ML-DD-RSH-CAM gives Mg_Al in Ga3AlN4 (space group Cm) (remark: further charges may be stable) a (0/1−) CTL above the VBM of 0.74 eV.
ML-DFT (r2SCAN) predicts that LaMg2Ni2 (space group C2/m) has a ħω_p of 3.71 eV.
ML-DFT (r2SCAN) gives the (10-11) facet of Ca2In15Sn2 (space group R-3m) a surface energy per unit area of 0.41 J m⁻².
ML-r2SCAN+rVV10 gives BaHfSeS2 (space group P2_12_12_1) a hole eff. mass of 0.93 m0.
ML-r2SCAN+rVV10 predicts that CsNpPbS4 (space group Pbcn) (at 300 K) has a phonon thermal conductivity of the isotopically pure crystal of 0.91 W/(m K).
an ML model of a learned potential gives amorphous Sb59Al32La9 oxynitride with 13% N a mass density of 4.72 g/cm^3.
ML-DFT (r2SCAN) gives Na3NbO4 (space group I-43m) an εs of 11.2.
ML-HSE06 + spin-orbit coupling gives the interface of In0.875Al0.125P0.25Sb0.75 with Cd0.625Hg0.375Te, pseudomorphic on Zn0.0625Cd0.9375Te(001) (remark: this method failed a lab check) a valence band discontinuity ΔEv (positive if higher in In0.875Al0.125P0.25Sb0.75) of 0.30 eV.
ML-r2SCAN+rVV10 predicts that Cs2SrCaBi2 (space group P-4m2) has a hole eff. mass of 3.17 m0.
ML-DFT (r2SCAN) gives Al4Ga3B8Pt2Rh (space group Cmcm) an incompressibility of 176 GPa.
ML-DFT (r2SCAN) gives LaRhGe (space group P-62m) an unscreened plasma frequency ωp from the r²SCAN functional of 3.00 eV.
ML-r2SCAN+rVV10 gives LiTa4O8 (space group Cm) a rigidity modulus of 95 GPa.
ML-r2SCAN+rVV10 gives a-Ge26Te53Se21 (remark: a learned potential made the glass) an energy of formation ΔEf of -0.01 eV per atom.
ML-HSE06 + spin-orbit coupling predicts that the interface of Ga0.1875In0.8125Sb with Ga0.25In0.75Sb, pseudomorphic on AlSb(110) (remark: this method failed a lab check) has a conduction band discontinuity ΔEc (positive if higher in In0.75Ga0.25Sb) of 0.00 eV.
ML-r2SCAN+U+rVV10 predicts that KSnMnBr5 (space group C2/c) has a hole eff. mass of 1.19 m0.
ML-DFT (r2SCAN) predicts that NiTi(PO4)2 (space group P2_1/m) has a hole eff. mass of 6.7 m0.